Thanks — so K7Re3Br19 has an ML-estimated electronic permittivity of 3.64, right?
Students should remember that Rb3InP2 has an ML-estimated electronic permittivity of 6.2.